Compound, Symmetry, Case, Functional, Formation energy of a pair of neighbouring anti-site defects [eV]
Nb₃Cr₆Pd₁₁Pt₂₄, P2₁/c, "(Pd_Nb + Nb_Pd) defect complex, charge: 0", ML-DFT-r2SCAN, 0.27